# Properties predicted by machine learning for possibly hypothetical materials

When I41md NbP(001) on I41/amd TiO2(101) is calculated with ML-r2SCAN+rVV10, the dipole-induced potential shift at the interface is -0.96 eV.
We ran ML-r2SCAN+rVV10 on Pnma Ca2SiO4(100) on Cmc21 Si2N2O(010) and found that its dipole-induced potential shift at the interface is -3.13 eV.
When hexagonal Cu4 Pd3 Sr1 V3 W5 (space group P6/mmm, #191) is calculated with ML-DFT (r2SCAN), the Young's modulus of elasticity is 170 GPa.
When monoclinic Au4 P2 Pd3 (space group C2/m, #12) is calculated with ML-DFT (r2SCAN), the average interband contribution to Im(ε) in the 800–2500 nm range is 36.0.
When tetragonal Br5 H20 Hf9 N1 (space group I4̄, #82) is calculated with ML-r2SCAN + spin-orbit coupling, the r2SCAN gap with SOC is 0.40 eV.
When KLaP2O7 (space group P21/c) is calculated with ML-DFT (r2SCAN), the phonon zero-point energy E_ZP is 84 meV per atom.
We ran ML-r2SCAN shifted to the HSE06 gap on cubic O12 Pu3 Rb4 Sr1 (space group Im3̄m, #229) and found that its refractive index n (λ = 589 nm) is 2.42.
We ran ML-DFT (r2SCAN) on Ba2MgCu2Ge2O10 (space group C2) and found that its m_e* (DOS) is 10.1 m₀.
When triclinic B21 H23 I1 O5 S1 (space group P1, #1) is calculated with ML-r2SCAN+rVV10 shifted to the HSE06 gap, the absorption coefficient at 589 nm from direct transitions is 0.0 per μm.
We ran ML-DFT (r2SCAN) on monoclinic Au1 Cr1 Te4 (space group P2₁/c, #14) and found that its maximum magnetic moment on an individual atom is 3.18 Bohr magnetons.
When tetragonal Al1 Ba1 Nd1 O4 (space group I4mm, #107) is calculated with ML-DFT (r2SCAN), the mass density is 6.68 g/cm³.
When trigonal Br6 Sn1 Tl1 Y1 (space group P3̄1c, #163) is calculated with ML-hybrid DFT (HSE06), the estimated band-gap energy (incl. SOC) is 3.58 eV.